Estimated by a model fitted to DFT

Within ML-estimated HSE06, the Be_Ga-N_i pair in wurtzite GaN is found to have a pair binding energy at total charge +1 of 2.21 eV. A nearest-neighbor pair of copper on the hafnium site and beryllium on the hafnium site in monoclinic HfO2 was studied in surrogate HSE06, where its binding energy of the -1 complex equals 1.5 eV. A Re_In substitution paired with a F interstitial in cubic In2O3 was studied in ML-HSE06, where its binding energy for E_F pinned at mid-gap equals 1.09 eV. Within ML-HSE06, As on P's site next to Mg on In's site in zinc-blende InP is found to have a binding energy with the Fermi level at mid-gap of 0.03 eV. A complex of C at a N site and a K atom at an interstitial site in β-Si3N4 was studied in ML-HSE06, where its binding energy of the -2 complex equals -0.1 eV. Within ML-estimated HSE06, Ta on Ca's site next to interstitial H in fluorite CaF2 is found to have a neutral-state association energy of 3.61 eV. Within ML-estimated HSE06, C at a B site paired with Cl replacing a N atom in h-BN is found to have an energy released by the reaction C_B(0) + Cl_N(-1) → C_B–Cl_N(-1) of 2.69 eV. Within surrogate HSE06, a complex of Mn at an Al site and a Ti atom occupying an Al site in theta-Al2O3 in C2/m is found to have a binding energy (positive if they attract) (between neutral defects) of 1.26 eV. A single B atom replacing C paired with the Sc-on-C substitution at nearest-neighbour distance in diamond (C) was studied in ML-HSE06, where its binding energy (positive if they attract) (B_C(-1) + Sc_C(+1) → B_C–Sc_C(0)) equals 2.22 eV. The nearest-neighbour pair of one La atom in place of a host Y atom and a vacancy on the O sublattice in cubic Y2O3 was studied in ML-estimated HSE06, where its binding energy with pair and constituents neutral equals 0.09 eV. Within ML-predicted HSE06, a nearest-neighbor pair of a Li atom at an interstitial site and Cl replacing an O atom in zincite (ZnO) is found to have a fixed-charge binding energy (q = +2) of -0.43 eV. Interstitial Ni beside an extra, interstitial K atom in diamond cubic Si was studied in ML-estimated HSE06, where its pair binding energy for a Fermi level at the valence band's top equals 0.04 eV. Within estimated HSE06, the first-neighbour pair formed by Ge occupying one Si site and the Ge-on-Zr substitution in zircon, ZrSiO4 is found to have a binding energy of the complex formed via Ge_Si(0) + Ge_Zr(-2) → Ge_Si–Ge_Zr(-2) of 0.22 eV. Within estimated HSE06, Ta on the Mo sublattice with Hf substituting for Mo as its nearest neighbour in 2H-MoS2 in P63/mmc is found to have a binding energy of the -1 complex of -0.03 eV. Within ML-predicted HSE06, a La atom occupying a Ge site paired with Si on the O site in argutite (GeO2) is found to have an association energy for La_Ge(-1) + Si_O(+4) → La_Ge–Si_O(+3) of 3.03 eV. Within surrogate HSE06, one O atom in place of a host S atom as a nearest neighbour of Fe occupying one W site in 2H-WS2 in P63/mmc is found to have a binding energy (positive if they attract) (Fe_W(0) + O_S(0) → Fe_W–O_S(0)) of 0.05 eV. Within ML-predicted HSE06, Lu on Ti's site next to Mn on Ti's site in rutile TiO2 is found to have a binding energy for Lu_Ti(-1) + Mn_Ti(+1) → Lu_Ti–Mn_Ti(0) of 0.12 eV. A complex of an I atom occupying a Ge site and Sb in place of one Ge atom in alpha-Ge was studied in ML-predicted HSE06, where its binding energy for I_Ge(+1) + Sb_Ge(+1) + e⁻ → I_Ge–Sb_Ge(+1) equals 0.42 eV. Se on the O sublattice and the Cl interstitial side by side in β-Ga2O3 was studied in ML-HSE06, where its binding energy (attraction positive) for Se_O(+2) + Cl_i(+1) → Se_O–Cl_i(+3) equals -0.17 eV. Within ML-estimated HSE06, Na on Si's site next to S on O's site in sinoite (Si2N2O) is found to have a fixed-charge binding energy for Na_Si(+1) + S_O(+1) → Na_Si–S_O(+2) of 4.75 eV. Within surrogate HSE06, iron in place of one zirconium atom next to sodium replacing a zirconium atom in HfZrO4 in Pc (an ordered alloy) is found to have an energy released by the reaction Fe_Zr(0) + Na_Zr(0) → Fe_Zr–Na_Zr(0) of 0.71 eV. A copper interstitial beside fluorine replacing an antimony atom in GaSb-I was studied in ML-HSE06, where its binding energy (positive if they attract) (F_Sb(0) + Cu_i(+1) → F_Sb–Cu_i(+1)) equals 0.55 eV. Within ML-estimated HSE06, a single Ge atom replacing Mg adjacent to the V_O defect in MgO in Fm-3m is found to have a binding energy of the pair in charge state +2 of 1.37 eV. One P atom in place of a host Ga atom and one Re atom in place of a host Ga atom side by side in ZB GaAs was studied in estimated HSE06, where its binding energy, neutral complex from neutral partners equals 0.4 eV. A vacancy of Zr next to interstitial N in monoclinic ZrO2 was studied in estimated HSE06, where its E_B (neutral) equals 4.62 eV. The 1NN complex of one P atom in place of a host Ge atom with Co at a site normally held by Si in SiGe, ordered as zinc blende (the real alloy is random) was studied in ML-predicted HSE06, where its binding energy (positive if they attract) (Co_Si(0) + P_Ge(+1) → Co_Si–P_Ge(+1)) equals 0.36 eV. C on the Si sublattice as a nearest neighbour of Ga on the Hf sublattice in zircon-type HfSiO4 was studied in ML-predicted HSE06, where its binding energy (positive if they attract) (C_Si(+1) + Ga_Hf(0) → C_Si–Ga_Hf(+1)) equals 0.89 eV. Within ML-estimated HSE06, Ba substituting for Sc and a single Mn atom replacing Sc on neighbouring sites in bixbyite Sc2O3 is found to have a binding energy (positive if they attract) (between neutral defects) of 1.45 eV. Within ML-predicted HSE06, a complex of a V_In vacancy and interstitial O in crystalline InGaZnO4, with Ga and Zn ordered in rows is found to have a binding energy evaluated at the valence band's top of 2.72 eV. Within ML-HSE06, one Cu atom in an interstitial position in the first coordination shell of one Ca atom in place of a host Ga atom in In0.5Ga0.5As, with In and Ga in alternate (001) planes (the real alloy is mostly random) is found to have a binding energy at E_F = the valence band's top of 0.48 eV. Within ML-HSE06, a nearest-neighbor pair of a vacant Al site and substitutional Ti on the Al sublattice in zinc-blende AlAs in F-43m is found to have a binding energy associated with Ti_Al(0) + v_Al(-3) → Ti_Al–v_Al(-3) of 0.31 eV. A complex of Ga replacing an Al atom and Ta on the Al site in 2H-AlN was studied in estimated HSE06, where its pair binding energy (Ga_Al(0) + Ta_Al(+2) → Ga_Al–Ta_Al(+2)) equals -0.01 eV.